1. Sc2Ir5ZnB2 (P4/mbm), (110) surface: ML-r²SCAN work function 4.3 eV
2. In<sub>3</sub>Ho<sub>5</sub>(0001) surface (P6<sub>3</sub>/mcm): ML-r²SCAN work function 3.1 eV
3. Nb<sub>3</sub>SeS<sub>3</sub>(010) surface (C222): ML-r²SCAN work function 4.6 eV
4. Nb<sub>8</sub>Hf<sub>2</sub>Ge<sub>5</sub>C<sub>5</sub>(130) surface (Cmce): ML-r²SCAN work function 4.0 eV
5. ZnAu<sub>5</sub>Cu<sub>6</sub>(013) surface (Immm): ML-r²SCAN work function 4.8 eV
6. SnHf<sub>2</sub>Sb<sub>3</sub>(111) surface (P-4m2): ML-r²SCAN+rVV10 work function 4.5 eV
7. Sr<sub>7</sub>Pd<sub>2</sub>(11-22) surface (P-31m): ML-r²SCAN work function 2.6 eV
8. CoMg<sub>2</sub>Se<sub>8</sub>(102) surface (P4/mmm): ML-r²SCAN work function 5.2 eV